Surrogate-model predictions

2H-WS2 (P63/mmc), Mo on W's site next to Se on S's site | surrogate hybrid DFT (HSE06) | binding energy Eb (positive means attraction) for (Mo_W–Se_S)[0] from Mo_W[0] + Se_S[0]: -0.1 eV